crystal; system; theory; remark; result
fersmite (CaNb2O6); (010) facet; ML-r2SCAN; -; ionization energy 7.8 eV
amorphous Ge10Sb10Te80 (at.%); -; ML-r2SCAN+rVV10; a learned potential made the glass; density 5.7 g/cm³